{"formula": "cubic Y9Zn10Cu6Si6Ni6", "sg": "P-43m, no. 215", "xc": "ML-r2SCAN", "plasma frequency [eV]": 2.42}